Machine-learning estimates, not calculations

- TaB(010) [Cmcm] on top of V3S(110) [I-42m]: ML-r2SCAN+rVV10 interface separation energy 5.59 J/m²
- P63/mmc Ti2AlN(0001) on Cmc21 Rb2Se3(110): ML-r2SCAN+rVV10 (remark: this method failed a lab check: work of separation) interface separation energy 2.32 J/m²
- Y2C(0001) [R-3m] on top of V(110) [Im-3m]: ML-r2SCAN+rVV10 interface separation energy 2.83 J/m²
- ScSi(010) [Cmcm] on top of RbIO3(11-20) [R3m]: ML-r2SCAN+rVV10 (remark: this method failed a lab check: work of separation) interface separation energy 2.81 J/m²
- Fddd TiGe2(111) on P63/mmc La(0001): ML-r2SCAN+rVV10 interface separation energy 2.49 J/m²
- Pm-3m YAg(111) on I4/mmm MoSi2(110): ML-r2SCAN+rVV10 interface separation energy 2.48 J/m²
- R3m GeTe(11-20) on Fm-3m Xe(100): ML-r2SCAN+rVV10 interface separation energy 0.18 J/m²
- NbRh3(110) [Pm-3m] on top of AgScO2(01-12) [R-3m]: ML-r2SCAN+rVV10 (remark: this method failed a lab check: work of separation) interface separation energy 2.08 J/m²
- Pd(111)/corundum-structured In2O3(0001) interface: ML-r2SCAN+rVV10 (remark: this method failed a lab check: a work of adhesion's change between two substrates) work of interfacial separation per unit area 1.44 J/m²
- TaO2(110) [P4_2/mnm] on top of ZrRu(100) [Pm-3m]: ML-r2SCAN+rVV10 interface separation energy 2.89 J/m²
- TiAl3(112) [I4/mmm] on top of Zr9S2(101) [I4_1/amd]: ML-r2SCAN+rVV10 interface separation energy 2.84 J/m²
- TaB2(0001) [P6/mmm] on top of Ho(10-10) [P6_3/mmc]: ML-r2SCAN+rVV10 interface separation energy 4.46 J/m²
- YZn(110) [Pm-3m] on top of RuSb2(010) [Pnnm]: ML-r2SCAN+rVV10 (remark: this method failed a lab check: work of separation) interface separation energy 2.13 J/m²
- TaRu(101) [P4/mmm] on top of SrAs(10-10) [P-62m]: ML-r2SCAN+rVV10 (remark: this method failed a lab check: work of separation) interface separation energy 2.13 J/m²
- CdF2(110) [Fm-3m] on top of HfGeTe4(010) [Cmc2_1]: ML-r2SCAN+rVV10 interface separation energy 0.32 J/m²
- AgMg(110)/IrO2(110) interface: ML-r2SCAN+rVV10 (remark: this method has passed no lab check, and failed one on pairs that react) work of interfacial separation per unit area 3.11 J/m²
- Ga2AsP(112) [P-4m2] [zincblende (110)] on top of Pb2O3(100) [P2_1/c]: ML-r2SCAN+rVV10 interface separation energy 1.37 J/m²
- MgMoN2(10-12) [P6_3/mmc] on top of CuCrO2(1-102) [R-3m]: ML-r2SCAN+rVV10 interface separation energy 1.53 J/m²
- PaAs2(001) [P4/nmm] on top of ScNiBi(110) [F-43m]: ML-r2SCAN+rVV10 (remark: this method failed a lab check: work of separation) interface separation energy 1.38 J/m²
- Au(111) [Fm-3m] on top of WSi2(001) [I4/mmm]: ML-r2SCAN+rVV10 interface separation energy 2.52 J/m²
- RbNdSe2(10-14) [R-3m] on top of KO(110) [Cmce]: ML-r2SCAN+rVV10 interface separation energy 0.61 J/m²
- Ca(001)/YVO4(100) interface: ML-r2SCAN+rVV10 (remark: this method failed a lab check: a work of adhesion's change between two substrates) work of interfacial separation per unit area 1.52 J/m²
- RbLuS2(10-14) [R-3m] on top of AgInSe2(110) [I-42d]: ML-r2SCAN+rVV10 interface separation energy 0.53 J/m²
- Sr(001)/PtCoO2(11−20) interface: ML-r2SCAN+rVV10 (remark: this method has passed no lab check, and failed one on pairs that react) work of interfacial separation per unit area 2.56 J/m²